Estimates, from a fitted model

# ML-estimated specific resistance [μΩ·cm]; ML-estimated incompressibility [GPa]; ML-estimated ΔH_f [eV/atom]; ML-estimated atomic volume [Å³]
BaV2Ge2C: 110 100 -0.48 17.5
Rb5Zn3N: 75 11 -0.06 40
Al2Mo3N0.1C0.9: 200 220 -0.25 13.4
NaIr3Si: 48 200 -0.32 15.4
Rh2NiSi: 54 230 -0.58 12.5
Sc0.5Se1.5Ni21B6: 50 210 -0.28 10.2
Al(CoSi)2: 14 180 -0.47 12.4
V2InC: 37 170 -0.38 13.3
Ho2PdCo: 31 90 -0.57 20.0
zirconium monogermanide (ZrGe): 74 130 -0.9 18.6
hexagonal EuCaBi (P63/mmc): 160 31 -0.9 35
INb2Ge: 110 63 -0.44 21
Rb24Ge136: 130 53 -0.09 24
Ni2O: 37 180 -0.62 10.0
Co5B2: 47 250 -0.22 9.2
Ti2Ge5: 34 120 -0.42 16.1